Formula  Space group  System  Theory  Remark  Result
Ta$_{3}$TeAs$_{3}$Ir$_{3}$O$_{24}$  Imm2  -  ML-r²SCAN  -  modulus of rigidity 80 GPa
ErRbGeO$_{4}$  Pnma  -  ML-r²SCAN  -  optical dielectric constant 3.1
InSbS$_{4}$  I$\bar{4}$  -  ML-HSEsol  -  optical dielectric constant 5.3
Sn$_{3}$RuSr  I4mm  -  ML-PBEsol+SOC  -  resistivity ρ at 300 K 39 uOhm cm
ZrBiSrCs$_{3}$Te$_{3}$  P2$_{1}$  V$_\text{Sr}$ migration, ion charge: 2, path: the easiest  ML-r²SCAN+rVV10 on a learned potential's paths  -  migration barrier E$_{m}$ 1.0 eV
Ba2MgWO6  Fm-3m  Mg on Ba's site, in the growth that favours it most  ML-r²SCAN with HSE06 band edges  further charges may be stable  E$_{form}$ (E$_{F}$ at midgap) 2.1 eV
PbS3  P21/m  (100) surface, from the bulk band edges  ML-r²SCAN+rVV10  -  VBM depth below vacuum 4.8 eV
Si$_{12}$H$_{10}$N$_{4}$O$_{2}$  P2$_{1}$/c  -  ML-r²SCAN+rVV10  -  m$_{h}$ 1.8 m_e
body-centered tetragonal In(110)/tetragonal Rb$_{2}$CaH$_{4}$(001) Schottky contact  -  -  ML-r²SCAN+rVV10 with HSE06 band edges  this method failed a lab check  Schottky barrier Φ$_{n}$ 1.7 eV
ZrInCuSe$_{2}$S(010) surface  Cmcm  -  ML-r²SCAN  -  γ$_{surf}$ 0.1 J/m2
SnIrCu$_{4}$  F$\bar{4}$3m  -  ML-r²SCAN  -  heat of formation 0.0 eV atom⁻¹
Au(111) contact to 1L-arsenene  -  -  ML-r²SCAN+rVV10  -  unrelaxed work of separation W$_{sep}$ 0.8 J/m2